# Learned estimates of DFT results for possibly hypothetical materials (not calculations)

formula & symmetry & method & reflectance at a wavelength of 450 nm [%] \\
\hline
DyOPb & P6$_{3}$mc & ML-DFT-r2SCAN & 47 \\
ZnRuLa$_{2}$C & P4/mmm & ML-DFT-r2SCAN & 54 \\
PdTi$_{2}$Ta$_{2}$Hf & Pmmn & ML-DFT-r2SCAN & 52 \\
Sc3Co2Al & Fd-3m & ML-DFT-r2SCAN & 54 \\
LuRh2Tl & Fm-3m & ML-DFT-r2SCAN & 42 \\
Mn$_{2}$Te & P4/nmm & ML-r2SCAN+rVV10 & 38 \\
CuIr$_{3}$Ca$_{2}$Ge$_{4}$ & P$\bar{4}$m2 & ML-DFT-r2SCAN & 46 \\
ZrNi4In & F-43m & ML-DFT-r2SCAN & 54 \\
PdLa$_{2}$Ge$_{2}$ & P6$_{3}$/mmc & ML-DFT-r2SCAN & 41 \\
Co$_{3}$Ni$_{3}$Te$_{8}$ & P2$_{1}$/c & ML-DFT-r2SCAN & 47 \\
AlYCa$_{2}$ & C2/m & ML-DFT-r2SCAN & 49 \\
Y$_{2}$Bi$_{5}$La & Immm & ML-DFT-r2SCAN & 55 \\